formula; functional; remark; valence band step from the second layer to the first layer [eV]
interface of BaTiO₃ with PbSnO₃ on LaScO₃(001); an ML model of a dielectric-dependent hybrid with spin–orbit coupling; this method failed a lab check; -0.20
interface of β-In₀.₅Al₁.₅O₃ with β-Ga₀.₇₅Al₁.₂₅O₃ on β-Ga₂O₃(2̄01); an ML model of a dielectric-dependent hybrid with spin–orbit coupling; this method failed a lab check; 0.23
interface of Pb₀.₅Sr₀.₅ZrO₃ with LaY₀.₅Ga₀.₅O₃ on KNbO₃(001); an ML model of a dielectric-dependent hybrid with spin–orbit coupling; this method failed a lab check; 0.92
interface of LaScO₃ with Pb₀.₅Sr₀.₅SnO₃ on SrTiO₃(001); an ML model of a dielectric-dependent hybrid with spin–orbit coupling; this method failed a lab check; -0.49
interface of NaTaO₃ with Na₀.₅K₀.₅NbO₃ on NdGaO₃(001); an ML model of a dielectric-dependent hybrid with spin–orbit coupling; this method failed a lab check; -0.38
interface of Pb₀.₅Ba₀.₅TiO₃ with NaSb₀.₅Ta₀.₅O₃ on GdScO₃(001); an ML model of a dielectric-dependent hybrid with spin–orbit coupling; this method failed a lab check; 1.41
interface of AgNbO₃ with CaTi₀.₇₅Sn₀.₂₅O₃ on LaGaO₃(001); an ML model of a dielectric-dependent hybrid with spin–orbit coupling; this method failed a lab check; 1.16
interface of β-AlGa₀.₅In₀.₅O₃ with β-Ga₁.₇₅In₀.₂₅O₃ on β-Al₀.₅Ga₁.₅O₃(001); an ML model of a dielectric-dependent hybrid with spin–orbit coupling; this method failed a lab check; 0.03
NaTaO3/PbSnO3 on LaScO3(001); an ML model of a dielectric-dependent hybrid with spin–orbit coupling; this method failed a lab check; -0.52
interface of β-Ga₁.₂₅Al₀.₇₅O₃ with β-Al₀.₅In₀.₂₅Ga₁.₂₅O₃ on β-Al₁.₅Ga₀.₅O₃(2̄01); an ML model of a dielectric-dependent hybrid with spin–orbit coupling; this method failed a lab check; -0.35
AgTa0.75Nb0.25O3/AlGaO3 on SrZrO3(001); an ML model of a dielectric-dependent hybrid with spin–orbit coupling; this method failed a lab check; 0.74
interface of AgTaO₃ with Ba₀.₅Sr₀.₅Zr₀.₂₅Hf₀.₇₅O₃ on Ba₀.₅Sr₀.₅TiO₃(001); an ML model of a dielectric-dependent hybrid with spin–orbit coupling; this method failed a lab check; 0.97
interface of β-Ga₁.₅Al₀.₅O₃ with β-In₀.₂₅Al₀.₇₅GaO₃ on β-AlGaO₃(001); an ML model of a dielectric-dependent hybrid with spin–orbit coupling; this method failed a lab check; -0.01
Y0.5Bi0.5ScO3/Sr0.5Pb0.5Sn0.5Ti0.5O3 on LaInO3(001); an ML model of a dielectric-dependent hybrid with spin–orbit coupling; this method failed a lab check; 0.13
KTaO3/Ca0.5Pb0.5Hf0.5Ge0.5O3 on PbSnO3(001); an ML model of a dielectric-dependent hybrid with spin–orbit coupling; this method failed a lab check; -0.85
AgTa0.25Nb0.75O3/NaNbO3 on LaInO3(001); an ML model of a dielectric-dependent hybrid with spin–orbit coupling; this method failed a lab check; 0.41
interface of β-AlGaO₃ with β-Ga₁.₇₅In₀.₂₅O₃ on β-In₀.₂₅Ga₁.₇₅O₃(2̄01); an ML model of a dielectric-dependent hybrid with spin–orbit coupling; this method failed a lab check; -0.21
interface of KNb₀.₅Ta₀.₅O₃ with NaSbO₃ on PbZr₀.₂₅Ti₀.₇₅O₃(001); an ML model of a dielectric-dependent hybrid with spin–orbit coupling; this method failed a lab check; 0.55
PbSnO3/Ca0.5Pb0.5ZrO3 on Ba0.5Sr0.5TiO3(001); an ML model of a dielectric-dependent hybrid with spin–orbit coupling; this method failed a lab check; -0.62
interface of β-In₀.₅Al₁.₅O₃ with β-AlGa₀.₇₅In₀.₂₅O₃ on β-AlGaO₃(010); an ML model of a dielectric-dependent hybrid with spin–orbit coupling; this method failed a lab check; -0.14
interface of SrTi₀.₇₅Hf₀.₂₅O₃ with KNbO₃ on KTa₀.₅Nb₀.₅O₃(001); an ML model of a dielectric-dependent hybrid with spin–orbit coupling; this method failed a lab check; -0.03
interface of BiLu₀.₂₅Al₀.₇₅O₃ with KSb₀.₂₅Ta₀.₇₅O₃ on BaTiO₃(001); an ML model of a dielectric-dependent hybrid with spin–orbit coupling; this method failed a lab check; 0.73
PbTiO3/BaSn0.25Ti0.75O3 on BiScO3(001); an ML model of a dielectric-dependent hybrid with spin–orbit coupling; this method failed a lab check; 1.12
interface of PbSn₀.₇₅Hf₀.₂₅O₃ with SrHfO₃ on GdScO₃(001); an ML model of a dielectric-dependent hybrid with spin–orbit coupling; this method failed a lab check; 0.97